Estimates for ideal, clean interfaces

1. P-4m2 AlInP2(100) [zincblende (110)] on Ima2 Sr2In2O5(100): ML-r2SCAN+rVV10 W_sep 2.86 J/m²
2. Fm-3m K2S(110) on P-43m Cu3NbS4(100): ML-r2SCAN+rVV10 W_sep 0.95 J/m²
3. MgAg(111) deposited on LuMg(111): ML-r2SCAN+rVV10 W_sep 2.52 J/m²
4. PdAs2(111) deposited on TiGe2(010): ML-r2SCAN+rVV10 W_sep 2.28 J/m²
5. P63/mmc CrSb(0001) on P21 HfZrO4(001) [ferroelectric hafnia (100)]: ML-r2SCAN+rVV10 (remark: this method failed a lab check: work of separation) W_sep 1.28 J/m²
6. Ag(111) deposited on VRh3(110): ML-r2SCAN+rVV10 W_sep 2.73 J/m²
7. Ru(0001)/SiC(11−20) (4H type) interface: ML-r2SCAN+rVV10 (remark: this method failed its lab check) W_sep 4.11 J/m²
8. Pm-3m TiTc(110) on Cmc21 K2Se3(100): ML-r2SCAN+rVV10 (remark: this method failed a lab check: work of separation) W_sep 2.42 J/m²
9. Y3Ge5(001) deposited on Ag3PO4(110): ML-r2SCAN+rVV10 (remark: this method failed a lab check: work of separation) W_sep 1.56 J/m²
10. KO(111) deposited on BaCl2(001): ML-r2SCAN+rVV10 W_sep 0.62 J/m²
11. Ta2C(0001) deposited on Pt(111): ML-r2SCAN+rVV10 W_sep 6.3 J/m²
12. TaO2(110) deposited on Co2AlSi2(0001): ML-r2SCAN+rVV10 W_sep 1.6 J/m²